## ZnZr8 (space group No. 139)
ML-DFT-r2SCAN results
bulk modulus B_0: 91 GPa

## Hf6CrTe2 (space group P-62m)
ML-DFT-r2SCAN results
bulk modulus B_0: 115 GPa

## YNi6Au4 (space group P-6m2)
ML-DFT-r2SCAN results
predicted electronic band gap: 0.0 eV

## BaCl6Zr (space group No. 148)
ML-DFT-r2SCAN results
r2SCAN-calculated ε_inf: 3.2

## Ni3Sn4(100) (C2/m) on a BAs(110) (F-43m) substrate
ML-r2SCAN+rVV10 with HSE06 band edges results
remark: this method failed a lab check
electron barrier height: 1.5 eV

## solid solution of oxygen in platinum at a temperature of 650 K
ML-DFT-r2SCAN results
free energy of grain boundary segregation: -0.5 eV

## amorphous Te39Se61
ML-r2SCAN+D3 results
remark: a learned potential made the glass
predicted electronic band gap ignoring tail states: 1.1 eV

## Zr in Co at 600 K
ML-DFT-r2SCAN results
free energy of grain boundary segregation: -1.0 eV

## WB2(0001) (P63/mmc) on a Ca2Sn(001) (Pnma) substrate
ML-r2SCAN+rVV10 with HSE06 band edges results
remark: this method failed a lab check
electron barrier height: 0.4 eV

## HfSi4Zr5(121) surface (space group No. 83)
ML-DFT-r2SCAN results
surface formation energy: 2.1 J m⁻²

## ZnGa2O4(100) (Fd-3m) on a FeP2(101) (Pnnm) substrate
ML-r2SCAN+rVV10 with HSE06 band edges results
VBM of ZnGa2O4 relative to FeP2: -2.8 eV

## Mg3Rh3Ga2 (space group Immm)
ML-DFT-r2SCAN results
formation energy: -0.6 eV atom⁻¹

## Cr5Zn3(111) surface (space group No. 140)
ML-DFT-r2SCAN results
surface formation energy: 1.8 J m⁻²

## CaCd2F24Hg6Zn3 (space group No. 148)
ML-r2SCAN and HSE06 results
ε(0): 10

## β-Al1.5In0.5O3/β-Al1.25In0.25Ga0.5O3 on β-Al1.25In0.5Ga0.25O3(001)
an ML model of a dielectric-dependent hybrid+SOC results
remark: this method failed a lab check
VBM of β-Al1.5In0.5O3 relative to β-Al1.25In0.25Ga0.5O3: -0.1 eV

## FeAl7(BAs4O16)(AsO4)5 (space group Cc), neutral O vacancy, O-rich
ML-r2SCAN+U results
E_f: 2.5 eV